Output of a DFT surrogate for known or invented materials (not simulated directly).

When Rh5ScP (P4mm, no. 99) is calculated with ML-DFT-r2SCAN, the bulk modulus is 216 GPa.
When the (10-10) facet of Sc2Si3O9 (P6_3/m, no. 176) (from the bulk band edges) is calculated with ML-DFT-HSE06, the E_vac − E_VBM is 8.8 eV.
When the (1 1 1) facet of Mo2RhAgO8 (P2/c, no. 13) is calculated with ML-DFT-r2SCAN, the E_vac − E_VBM is 6.4 eV.
We ran ML-RPBE on the (1 0 0) facet of RuZrB3 (Cmcm, no. 63) and found that its energy of hydrogen adsorption with the revised Perdew–Burke–Ernzerhof (RPBE) functional is -0.8 eV.
When a Sb interstitial (Sb(i)) in V7SbO20 (P4/n, no. 85) (under the most favorable growth conditions for the defect) is calculated with ML-r2SCAN with HSE06 band edges (remark: further charges may be stable), the formation energy ΔE_f with the Fermi level at the center of the bandgap is -1.3 eV.
When Zn4RuTi (F-43m, no. 216) (for T = 300 K) is calculated with ML-DFT-r2SCAN, the monoisotopic lattice thermal conductivity is 8 W/(m·K).
When the Zn0.5Mg0.5Se0.75Te0.25/Zn0.4375Cd0.5625S0.6875Te0.3125 heterojunction on a (001) Zn0.375Cd0.625Se substrate is calculated with ML-HSE06+SOC (remark: this method failed a lab check), the E_c(Zn0.4375Cd0.5625S0.6875Te0.3125) - E_c(Zn0.5Mg0.5Se0.75Te0.25) is -0.6 eV.
We ran ML-DFT-r2SCAN on the (11-21) surface of LaY5Mg6Al2Pt10 (P3m1) and found that its γ_surf is 1.2 J m-2.
We ran ML-r2SCAN+U on RhTaCaSrO6 (R3, no. 146) and found that its effective hole mass is 3 mₑ.
We ran ML-r2SCAN with HSE06's shift on amorphous 53Ta2O5·33Ga2O3·14B2O3 (remark: a learned potential made the glass; this method failed a lab check) and found that its predicted Tauc optical gap is 4.9 eV.
We ran ML-r2SCAN+U on V2CrPbO8 (I-4, no. 82) and found that its predicted band gap E_g is 0.2 eV.
When N incorporated on the O sublattice (N(O)) in Ho3O7V (R3m, no. 160) is calculated with ML-r2SCAN with HSE06 band edges (remark: further charges may be stable; 4f levels left out), the transition level ε(+/0) measured from the VBM is 1.4 eV.